Crystal & Space group & Method & Shear modulus G [GPa] \\
\hline
tetragonal ordered Ca3In0.5Ga0.5 & I4/mmm, tetragonal & ML-DFT (r2SCAN) & 16.5 \\
La4NiHf2N7 & I4mm & ML-DFT (r2SCAN) & 69 \\
monoclinic SnMoO5 & C2/c, monoclinic & ML-DFT (r2SCAN) & 33.1 \\
Cr9O14 & Cm & ML-r2SCAN+U & 98 \\
tetragonal LuHfIr2 & P4/mmm, tetragonal & ML-DFT (r2SCAN) & 67 \\
cubic Ga2RuPt & Fm-3m, cubic & ML-DFT (r2SCAN) & 54 \\
monoclinic SbONb & C2, monoclinic & ML-r2SCAN+rVV10 & 37.1 \\
tetragonal Ca5Pr2Ag2Bi6 & P4_2/mcm, tetragonal & ML-r2SCAN+rVV10 & 26.5 \\
trigonal Be5B12 & P-3m1, trigonal & ML-DFT (r2SCAN) & 116 \\
CaY5S6 & C2/m & ML-DFT (r2SCAN) & 51 \\
trigonal Zr9Cd2O11 & P321, trigonal & ML-DFT (r2SCAN) & 88 \\
orthorhombic LiBaSb & Pnma, orthorhombic & ML-r2SCAN+rVV10 & 22.5 \\